Predictions of a model fitted to DFT for materials that may not exist (not first-principles results):

[ML-r2SCAN meta-GGA] KSbTe3O12·H2O (P1): Debye temperature θ_D from the average phonon frequency = 1004 K
[ML-r2SCAN meta-GGA] aluminum actinium chromium nitride AlAcCrN4 (P21/m): predicted E_g (with SOC) = 1.6 eV
[ML-r2SCAN meta-GGA] Ag5Cu intermetallic (R32): cohesive energy per atom = 2.9 eV atom⁻¹
[ML-r²SCAN+rVV10 shifted to the HSE06 gap] C3H12NNaO8P2 (P-1): Δn (long-wavelength limit) = 0.04
[ML-r2SCAN meta-GGA] Y3NiGa2 intermetallic (P4/mmm): predicted E_g (with SOC) = 0.0 eV
[ML-r2SCAN meta-GGA] CaLaSi3NiAu (Cmce): CIELAB lightness L* = 73
[ML-r2SCAN meta-GGA] TiFe6Si6 (Immm): elastic modulus (E) = 286 GPa
[ML-r2SCAN meta-GGA] lithium bismuth aluminum sulfide LiBiAl4S8 (R3m): valence-band hole effective mass within the ab plane = 1.2 m_0
[ML-r2SCAN meta-GGA] S3CrC (P4/nmm): magnetic moment per atom = 0.00 μB/atom
[ML-r²SCAN+rVV10 shifted to the HSE06 gap] C6H5N2NaO6 (C2): predicted absorption onset energy minus bandgap = 0.08 eV
[ML-HSE06 hybrid DFT] strontium silver gallium oxide Sr2AgGaO4 (P4/mmm): predicted E_g (with SOC) = 2.3 eV
[ML-r²SCAN+rVV10] CuC10N3H9Cl2 (C2): paramagnetic Curie temperature θ_p = -3 K